Machine-learning estimates for real and hypothetical materials (not first-principles results):

MgB in Fd-3m by ML-r2SCAN → average linear thermal expansivity at T = 300 K 11.9 ×10⁻⁶ K⁻¹